# Learned estimates of DFT results for real and hypothetical materials (not simulated directly)

ML-r2SCAN with HSE06 band edges predicts that the point defect Zr_Sc in ScNbO₄ (space group Pnc2) (remark: further charges may be stable) has a trap level E_t − E_v (+/0) of 4.19 eV.